Rough figures, taken from calculations and perturbed at random.

Within the approximate r²SCAN approximation, the average segregation energy per defect for the Cu Σ11(113) grain boundary with O at interstitial sites 1 and 2 takes the value about -1.1 eV.
With exchange and correlation described by approximate LDA (VASP), the average segregation energy per defect for a Σ27(115) grain boundary in Co with Si for its tight atom is about 0.0 eV.
Based on approximate r²SCAN (Ansatz, relaxing), the average segregation energy per defect for the Σ13(510) boundary of Cu with C segregated to both interstitial position 1 and the spacious substitutional site is estimated at -1.23 eV.
[approximate LDA (VASP, on a learned potential's structure)] The average segregation energy per defect for a (10-12) grain boundary in Ru with a vacancy at the tight site in a 3-fold supercell is -1.45 eV.
Turning to the Rh Σ5(210) grain boundary with O at interstitial site 1, the approximate r²SCAN average segregation energy per defect amounts to about -1.7 eV.
When a Σ11(113) grain boundary in Rh with substitutional P at the loose site is treated with approximate LDA (VASP, on a learned potential's structure, mesh ang: 32), the average segregation energy per defect is -0.70 eV.
The table lists the approximate LDA (Quantum ESPRESSO, on a learned potential's structure, mesh ang: 32) average segregation energy per defect for the S-doped Ru (10-13) GB (substitutional, tight site) as about -0.83 eV.
At the approximate r²SCAN (Ansatz, relaxing) level, the average segregation energy per defect for the Ru (20-23) GB with C_i (site 2) + S_i (site 3) + S_Ru (tight site) is -1.03 eV.
If approximate r²SCAN (Ansatz, relaxing) is used for the Cu Σ5(310) GB with interstitial C (site 1) and S substituting for Cu at the small-volume site, the resulting average segregation energy per defect is about -0.70 eV.
The approximate r²SCAN (Ansatz, on a learned potential's structure, mesh ang: 32) value of the average segregation energy per defect for the Σ11(332) boundary of tungsten with O solute in interstice 3 is -3.42 eV.
Q: What is the approximate HSE06 (Ansatz, on a learned potential's structure, coarse mesh) average segregation energy per defect for the H-doped W Σ3(111) grain boundary (interstitial site 1)? A: about -1.0 eV.
Applied to a Σ5(310) grain boundary in Co with C in hole 1, approximate r²SCAN (VASP) gives the average segregation energy per defect as about -0.75 eV.
When a Σ11(113) grain boundary in Rh with O in hole 1 is treated with approximate r²SCAN (VASP, on a learned potential's structure, cutoff ev: 450, grain ang: 14, mesh ang: 32, relaxed ang: 9, semicore: True), the average segregation energy per defect is -1.20 eV.
The approximate r²SCAN data give the average segregation energy per defect for Σ9(221) Mo with S_i at GB site 2 as -2.56 eV.
